Output of a DFT surrogate for known or invented materials:

Within ML-r²SCAN+rVV10, amorphous As23Ge12Se65 (remark: a learned potential made the glass) is found to have an energy of formation of -0.09 eV per atom.
amorphous Hf59Zr28Al13 oxide was studied in ML-r²SCAN+rVV10 (remark: a learned potential made the glass), where its energy of formation equals -3.66 eV per atom.